We used a machine-learned model to estimate what the named method would give for every value below; these are not calculations or measurements. Some random noise has been added.

For a system consisting of the AsV complex in germanium after capturing Mn at an interstitial site, the ML-estimated HSE06 neutral-interstitial binding energy is 3.7 eV.
The table lists the ML-estimated HSE06 association energy (energy released on pairing, with all species neutral) for the Cr_i defect paired with Zr at a site normally held by In at nearest-neighbour distance in In0.5Ga0.5As, with In and Ga in alternate (001) planes (the real alloy is mostly random) as 0.98 eV.
ML-estimated HSE06 | a single Ni atom replacing Si as a nearest neighbour of a substitutional Se atom in Si | association energy (energy released on pairing, with all species neutral) | 2.36 eV
In the case of an interstitial Pd atom with F substituting for Te as its nearest neighbour in ZnTe, the association energy (energy released on pairing, with all species neutral) from ML-estimated HSE06 is 0.75 eV.
ML-estimated HSE06 | the 1NN complex of the Hf interstitial with a single Na interstitial in Ge (Fd-3m) | binding energy (energy released when two neutral defects form a neutral pair) | about 0.85 eV
For reference, the ML-estimated HSE06 neutral-pair binding energy (positive when the pair is more stable than its separate neutral parts) for the Na interstitial directly beside the Se-on-Si substitution in Si is 0.8 eV.
In this work, the defect-defect binding energy for the nearest-neighbour pair of the Li-on-Ge substitution and the Au_i defect in Ge (remark: all defects neutral) at the ML-estimated HSE06 level is 2.85 eV.
In ML-estimated r2SCAN, the best-site segregation energy associated with Mg on a host lattice site at the boundary between Si(001) and a film of Ca (remark: an idealized interface) is -2.7 eV.
Evaluating the best-site segregation energy for In at a site normally held by Si sitting between the LaCu2 film and the Si(001) surface (remark: an idealized interface) with ML-estimated r2SCAN gives -1.8 eV.
We consider a single Nb interstitial with an extra Zn atom between lattice sites as its nearest neighbour in Al2O3 (C2/m), for which the ML-estimated HSE06 pair stabilization energy (energy saved by combining two neutral defects into a neutral complex) is 0.4 eV.
The ML-estimated HSE06 number for the neutral complex binding energy of a substitutional Si atom paired with the As_Ge substitutional defect at nearest-neighbour distance in germanium is 0.36 eV.
Turning to substitutional C on the P site next to substitutional Br on the P site in GaP, the ML-estimated HSE06 binding energy (neutral pair relative to its separate neutral parts, positive if bound) amounts to 2.3 eV.
Q: What is the ML-estimated HSE06 neutral complex binding energy for the nearest-neighbour pair of interstitial H and the Li-on-Ti substitution in TiO2 (I41/amd)? A: 3.9 eV.
With the ML-estimated HSE06 functional, the trapping energy (energy released when the neutral cluster binds one more neutral interstitial) for the C4V cluster in silicon after capturing Cl at an interstitial site works out to 4.06 eV.
The value we adopt for the ML-estimated HSE06 binding energy (cost of moving the two defects far apart, all species neutral) of the first-neighbour pair formed by Pd at an interstitial site and the Sb-on-Ge substitution in germanium is 0.3 eV.
For the 1NN complex of the Co interstitial with a single B interstitial in Ge, the neutral-state binding energy at the ML-estimated HSE06 level of theory is about 1.8 eV.
Property: neutral-pair binding energy; system: one Mo atom in place of a host Hf atom in the first coordination shell of a vacancy on the O sublattice in hafnon, HfSiO4; ML-estimated HSE06 value: 3.1 eV.
Going by ML-estimated HSE06, the association energy (energy released on pairing, with all species neutral) for SiGe, ordered as zinc blende (the real alloy is random) containing Nb occupying one Si site and Au substituting for Si as nearest neighbours should be about 1.2 eV.
